Surrogate-model predictions

the Cmcm LaRh(010)/P-6m2 MoC(10-10) interface was studied in estimated r²SCAN+rVV10, where its W_sep equals 3.32 J/m².
Pm-3m VIr3(100) on R-3m Sb2Te2Se(0001) was studied in estimated r²SCAN+rVV10 (remark: this method failed a lab check: work of separation), where its W_sep equals 2.14 J/m².
the Pm-3m VRh3(100)/Pm-3m TiRu(111) interface was studied in estimated r²SCAN+rVV10, where its W_sep equals 5.04 J/m².
I4/mmm Ca4As2O(001) on I4/mmm Na2HgO2(001) was studied in estimated r²SCAN+rVV10, where its W_sep equals 0.85 J/m².
the Fm-3m LaH2(110)/P-6m2 MoC(10-10) interface was studied in estimated r²SCAN+rVV10, where its W_sep equals 2.26 J/m².
Within estimated r²SCAN+rVV10, the Pm-3m YMg(110)/Fdd2 Y3Ge5(010) interface is found to have a W_sep of 1.97 J/m².
Within estimated r²SCAN+rVV10, Fd-3m NdMg2(111) on Pnma SnSe(100) (remark: this method failed a lab check: work of separation) is found to have a W_sep of 1.64 J/m².
the Pnma PdSi(101)/P6_3mc CdS(10-10) interface was studied in estimated r²SCAN+rVV10 (remark: this method failed a lab check: work of separation), where its W_sep equals 1.1 J/m².
Within estimated r²SCAN+rVV10, R-3m Y2C(0001) on Fm-3m CoSi2(111) is found to have a W_sep of 3.81 J/m².
P-4m2 AlInP2(100) [zincblende (110)] on R3c BiFeO3(11-20) was studied in estimated r²SCAN+rVV10, where its W_sep equals 2.37 J/m².
Within estimated r²SCAN+rVV10, the P6_222 NbSi2(10-10)/P6/mmm NbAu2(10-11) interface is found to have a W_sep of 3.21 J/m².
the Pm-3n Nb3Sn(100)/Pm-3m TiRu(111) interface was studied in estimated r²SCAN+rVV10, where its W_sep equals 4.73 J/m².
Within estimated r²SCAN+rVV10, the P6_3/mmc Tc(0001)/I4/mcm Hf2Ge(211) interface is found to have a W_sep of 4.2 J/m².
Within estimated r²SCAN+rVV10, the P-3m1 MgAl2C2(0001)/R-3m CuInO2(01-12) interface is found to have a W_sep of 1.95 J/m².
Within estimated r²SCAN+rVV10, the C2/c Cu6Sn5(100)/P4/mbm Nb3Si2(100) interface is found to have a W_sep of 2.83 J/m².
Within estimated r²SCAN+rVV10, the Im-3m Mo(100)/Fm-3m RbF(100) interface (remark: this method failed a lab check: work of separation) is found to have a W_sep of 0.54 J/m².
CuAu(101) deposited on Ti-terminated tetragonal perovskite-structured PbTiO3(100) was studied in estimated r²SCAN+rVV10 (remark: this method failed a lab check: a work of adhesion's change between two substrates), where its W_sep equals 0.97 J/m².
Within estimated r²SCAN+rVV10, the P6_3/mmc Mg(0001)/Pm-3m HoTl(100) interface is found to have a W_sep of 1.65 J/m².
the P6_3/mmc Be(0001)/Fm-3m ScB12(111) interface was studied in estimated r²SCAN+rVV10, where its W_sep equals 4.45 J/m².
the Cmc2_1 BaZnF4(110)/Pnma LaGaO3(100) interface was studied in estimated r²SCAN+rVV10, where its W_sep equals 1.46 J/m².
the Fm-3m TaC(100)/Pm-3m RbCaF3(100) interface was studied in estimated r²SCAN+rVV10 (remark: this method failed a lab check: work of separation), where its W_sep equals 1.1 J/m².
Within estimated r²SCAN+rVV10, Sr(111) deposited on BaO-terminated cubic perovskite-structured BaSnO3(001) (remark: this method failed a lab check: a work of adhesion's change between two substrates) is found to have a W_sep of 0.81 J/m².
Within estimated r²SCAN+rVV10, the I4/mmm NbPd3(001)/C2/c Cu6Sn5(001) interface is found to have a W_sep of 3.17 J/m².
P6322 Ni3N(10-11) on I4/mcm CoSn2(100) was studied in estimated r²SCAN+rVV10, where its W_sep equals 3.07 J/m².
the P6/mmm CoSn(10-10)/P6_3/mcm Nb5N6(10-10) interface was studied in estimated r²SCAN+rVV10, where its W_sep equals 3.13 J/m².
I4/mcm Zr2Ni(110) on Cmcm HfGe2(010) was studied in estimated r²SCAN+rVV10, where its W_sep equals 3.76 J/m².
the Cmcm NiB(111)/P2_1/m ZrTe3(001) interface was studied in estimated r²SCAN+rVV10, where its W_sep equals 0.7 J/m².
Fd-3m LiGa(111) on Pm-3n Nb3Te(111) was studied in estimated r²SCAN+rVV10, where its W_sep equals 2.45 J/m².
C2/m CoGe(100) on Immm K2PtS2(011) was studied in estimated r²SCAN+rVV10 (remark: this method failed a lab check: work of separation), where its W_sep equals 0.57 J/m².
Within estimated r²SCAN+rVV10, the Cmcm ScSi(010)/I4/mcm Ir3Si(101) interface is found to have a W_sep of 3.91 J/m².
Within estimated r²SCAN+rVV10, the Pm-3m MgPd(110)/P6/mmm ThIr5(11-21) interface is found to have a W_sep of 3.15 J/m².
Within estimated r²SCAN+rVV10, C2/m TaTe2(20-1) on Cmcm TiSi2(010) is found to have a W_sep of 1.31 J/m².